Predictions of a model fitted to DFT for possibly hypothetical materials (not calculations)

At the ML-HSE06 level, potassium silver sulfide (KAgS) (space group Cmcm) shows a predicted Eg of 3.06 eV.
At the ML-HSE06+SOC level, the GaAs/AlGaAs (43.75% Al) heterojunction, (001) orientation, at the in-plane lattice constant of AlP (remark: this method failed a lab check) shows a conduction-band edge of Al0.4375Ga0.5625As above that of GaAs of -0.06 eV.
According to ML-r2SCAN, a-Zr0.37P0.37Al0.26O1.298N0.505 (remark: a learned potential made the glass) has a static dielectric constant of 12.7.
At the ML-r2SCAN level, scheelite-type NaDyW2O8 (space group I-4) shows a high-frequency dielectric constant ε∞ (r2SCAN) of 3.81.
According to ML-r2SCAN+rVV10, Fr2PuO3 (space group C2/m) has an electron effective mass m* of 9.8 m_e.
At the ML-r2SCAN level, a crystalline Hf3ScN4 gate electrode on a-ZrO2 (remark: a learned potential made the glass; this method failed a lab check) shows a Φm,eff of 3.43 eV.
At the ML-r2SCAN+rVV10 level, P7Zr65Ge28 metallic glass (remark: a learned potential made the glass) shows a formation energy of -0.68 eV atom⁻¹.
According to ML-r2SCAN+rVV10, amorphous N71Al16P13 oxide (remark: a learned potential made the glass) has a formation energy of -1.57 eV atom⁻¹.
According to ML-r2SCAN+rVV10, sodium bismuth sulfide (NaBiS2) (space group P2/c) has a heat of formation of -0.87 eV atom⁻¹.
At the ML-r2SCAN+U level, the (110) face of aluminum cobalt oxide (Al3CoO6) (space group P2/c) shows a valence band maximum below the vacuum level of 6.55 eV.
At the ML-r2SCAN+rVV10 level, a-Al0.44Si0.32B0.24O1.27N0.26 (remark: a learned potential made the glass) shows a ρ of 2.61 g/cm³.
At the ML-r2SCAN level, MgZnSnO4 (space group P-1) shows a hole effective mass of 2.95 m_e.
According to an ML model of a dielectric-dependent hybrid+SOC, the β-Ga2O3/β-(Al0.125Ga0.875)2O3 heterojunction, (−201) orientation, at the in-plane lattice constant of β-AlGaO3 (remark: this method failed a lab check) has a valence-band edge of β-Ga2O3 above that of β-Al0.25Ga1.75O3 of 0.03 eV.
At the ML-r2SCAN level, Ti2Pd on CdSe(10-10) shows a γ_int of -0.01 J/m^2.
At the ML-r2SCAN with HSE06 band edges level, a La interstitial in LaBO3 (space group R-3c) (in the growth limit that most favours this defect) (remark: further charges may be stable) shows a midgap formation energy of 4.06 eV.
According to ML-r2SCAN+U, cobalt niobium oxide (CoNb2O6) (space group P4_2/mnm) (temperature: 300 K) has a lattice thermal conductivity without isotope scattering of 4.4 W m-1 K-1.
At the ML-r2SCAN level, a dilute solid solution of silver in Cr (space group Im-3m) shows an enthalpy of solution from the pure element of 1.91 eV.
At the ML-r2SCAN level, an amorphous SiO2/HfO2 gate stack with 50% Al–50% Tl oxide dipole layer (remark: a learned potential made the glass; this method failed a lab check; the HfO2 is largely crystalline) shows a threshold voltage shift of -0.729 V.
At the ML-r2SCAN+rVV10 with HSE06 band edges level, I-42d CuAlSe2(101) on F-43m InP(111)A, fit 2 shows a valence-band edge of CuAlSe2 above that of InP of -0.21 eV.
According to ML-r2SCAN, HoRhC2 (space group Amm2) has an ωp of 2.76 eV.
At the ML-r2SCAN+rVV10 level, LaSc4Mn2As3Se14 (space group P2_1/m) shows a hole effective mass of 1.18 m_e.
At the ML-r2SCAN level, Li2Er6InSn2IrS15 (space group P1) (remark: 4f levels left out) shows a predicted Eg of 1.33 eV.
According to ML-r2SCAN, a W3V gate electrode on a-HfO2 (remark: a learned potential made the glass; this method failed a lab check) has a Φm,eff of 3.83 eV.
At the ML-r2SCAN+rVV10 level, the (0001) surface of Mg2NCl (space group R-3m) shows a surface energy of 0.65 J/m^2.